Machine-learning estimates for materials that may not exist (not calculations).

ML-r2SCAN+rVV10 run on rhombohedral KYS₂(101̄4) on top of orthorhombic Cs₂P₃(001) (remark: this method failed a lab check) finished: work of separation = 0.21 J m-2
ML-r2SCAN+rVV10 run on orthorhombic Ti₉Se₂(010) on top of hexagonal CuS(0001) (remark: this method failed a lab check) finished: work of separation = 2.59 J m-2
ML-r2SCAN+rVV10 run on Fm-3m YSe(100) on Fm-3m ScN(100) (remark: this method failed a lab check) finished: work of separation = 0.91 J m-2
ML-r2SCAN+rVV10 run on cubic NiSi₂(110) on top of rhombohedral CaSnO₃(011̄2) (remark: this method failed a lab check) finished: work of separation = 1.36 J m-2
ML-r2SCAN+rVV10 run on orthorhombic YAlO₃(110) on top of tetragonal AlGaAs₂(100) [zincblende (110)] (remark: this method failed a lab check) finished: work of separation = 1.51 J m-2
ML-r2SCAN+rVV10 run on hexagonal Zr₃Al₃C₅(0001) on top of cubic AlAs(110) (remark: this method failed a lab check) finished: work of separation = 1.66 J m-2
ML-r2SCAN+rVV10 run on hexagonal Tc(0001) on top of monoclinic CaAl₄O₇(110) (remark: this method failed a lab check) finished: work of separation = 1.73 J m-2
ML-r2SCAN+rVV10 run on cubic RbCl(100) on top of rhombohedral Al₄C₃(0001) (remark: this method failed a lab check) finished: work of separation = 0.25 J m-2